Machine-learning estimates, not calculations

We ran ML-estimated DFT-HSE06 on Be_{Zn}–C_{Zn} in zincblende ZnSe (remark: shallow levels aren't counted) and found that its (0/2-) level relative to the valence band maximum is 2.22 eV.
When a vacancy of Si next to interstitial C in diamond cubic Si (Fd-3m) is calculated with ML-estimated DFT-HSE06 (remark: shallow levels aren't counted), the (0/1-) level relative to the valence band maximum is 0.93 eV.
When Ga_{As}–Ta_{Ga} in zincblende GaAs (F-43m) is calculated with estimated DFT-HSE06 (remark: shallow levels aren't counted), the (1+/0) level relative to the valence band maximum is 0.18 eV.
When Ag on La's site next to B on La's site in hexagonal La2O3 (P-3m1) is calculated with ML-estimated DFT-HSE06 (remark: shallow levels aren't counted), the (1-/2-) level relative to the valence band maximum is 1.38 eV.
When Be_{i}–Co_{i} in diamond (C) is calculated with ML-DFT-HSE06 (remark: shallow levels aren't counted), the (0/1-) level relative to the valence band maximum is 4.95 eV.
We ran estimated DFT-HSE06 on Se_{O}–Sn_{Hf} in monoclinic HfO2 (P21/c) (remark: shallow levels aren't counted) and found that its (8+/6+) level relative to the valence band maximum is 0.23 eV.
We ran surrogate DFT-HSE06 on Ga_{Al}–Sn_{Al} in sapphire (Al2O3) (remark: shallow levels aren't counted) and found that its (1+/1-) level relative to the valence band maximum is 5.77 eV.
We ran estimated DFT-HSE06 on Va_{Ga}–P_{i} in zincblende GaP (remark: shallow levels aren't counted) and found that its (1-/2-) level relative to the valence band maximum is 1.55 eV.
When B_{Ga}–La_{In} in monoclinic ZnGaInO4 (P2/m) (an ordered alloy) is calculated with ML-predicted DFT-HSE06 (remark: shallow levels aren't counted), the (2+/1+) level relative to the valence band maximum is 0.03 eV.
We ran ML-DFT-HSE06 on Ca_{Ga}–N_{i} in wurtzite GaN (P63mc) (remark: shallow levels aren't counted) and found that its (1+/0) level relative to the valence band maximum is 0.96 eV.
When Ag_{Ge}–As_{Ge} in quartz-type GeO2 is calculated with ML-estimated DFT-HSE06 (remark: shallow levels aren't counted), the (1-/2-) level relative to the valence band maximum is 3.03 eV.
We ran ML-estimated DFT-HSE06 on Al_{Zr}–As_{O} in monoclinic ZrHfO4 (Pc) (an ordered alloy) (remark: shallow levels aren't counted) and found that its (6+/4+) level relative to the valence band maximum is 1.18 eV.